Estimates for ideal, clean interfaces

Nb2GaC(0001)/LaCuO3(10-14) stack by ML-r²SCAN+rVV10 => work of separation per unit area 6.27 J/m^2